Properties predicted by machine learning for real and hypothetical materials (not calculations)

When rhombohedral Ca1 Li3 N3 Ta1 (R3̄, No. 148) is calculated with ML-r2SCAN with spin–orbit coupling, the spin-splitting coefficient α for conduction electrons is 0.0000 eV Å.

We ran ML-r2SCAN with spin–orbit coupling on CdIn2S4 (I-42m) and found that its spin-splitting coefficient α for conduction electrons is 0.0635 eV Å.

When CsAlCl4 (P21/m) is calculated with ML-r2SCAN with spin–orbit coupling, the spin-splitting coefficient α for conduction electrons is 0.0000 eV Å.

We ran ML-r2SCAN with spin–orbit coupling on monoclinic N2 Sr2 Te1 (C2/c, No. 15) and found that its spin-splitting coefficient α for conduction electrons is 0.0000 eV Å.

We ran ML-r2SCAN with spin–orbit coupling on triclinic Bi2 La2 Pd1 Pt1 S10 (P1, No. 1) and found that its spin-splitting coefficient α for conduction electrons is 0.4771 eV Å.

When trigonal O8 Ru2 Sr3 Zn1 (P3̄m1, No. 164) is calculated with ML-r2SCAN with spin–orbit coupling, the spin-splitting coefficient α for conduction electrons is 0.0000 eV Å.

We ran ML-r2SCAN with spin–orbit coupling on orthorhombic S3 Si1 Te1 Zr1 (Pmn2₁, No. 31) and found that its spin-splitting coefficient α for conduction electrons is 0.1052 eV Å.

When LiBC2O6 (I-42d) is calculated with ML-r2SCAN with spin–orbit coupling, the spin-splitting coefficient α for conduction electrons is 0.0015 eV Å.

When monoclinic Cl1 In2 S4 Tl1 (C2/m, No. 12) is calculated with ML-r2SCAN with spin–orbit coupling, the spin-splitting coefficient α for conduction electrons is 0.0000 eV Å.

We ran ML-r2SCAN with spin–orbit coupling on orthorhombic La1 Nb1 O8 Se2 (Cmce, No. 64) and found that its spin-splitting coefficient α for conduction electrons is 0.0000 eV Å.

When orthorhombic B4 Mo1 Y1 (Pbam, No. 55) is calculated with ML-r2SCAN with spin–orbit coupling, the spin-splitting coefficient α for conduction electrons is 0.0000 eV Å.

When monoclinic Mg1 O3 Sr1 (C2/m, No. 12) is calculated with ML-r2SCAN with spin–orbit coupling, the spin-splitting coefficient α for conduction electrons is 0.0000 eV Å.

We ran ML-r2SCAN with spin–orbit coupling on monoclinic Br2 Rb1 (C2/m, No. 12) and found that its spin-splitting coefficient α for conduction electrons is 0.0000 eV Å.

We ran ML-r2SCAN with spin–orbit coupling on trigonal F6 Rb2 Se1 (P3̄m1, No. 164) and found that its spin-splitting coefficient α for conduction electrons is 0.0000 eV Å.

When triclinic C₁₂H₂₂Se₂Ga₂ (P1, No. 1) is calculated with ML-r2SCAN with spin–orbit coupling, the spin-splitting coefficient α for conduction electrons is 0.0978 eV Å.

When triclinic C₈H₁₀Cd₂N₄O₁₀S (P1̄, No. 2) is calculated with ML-r2SCAN with spin–orbit coupling, the spin-splitting coefficient α for conduction electrons is 0.0000 eV Å.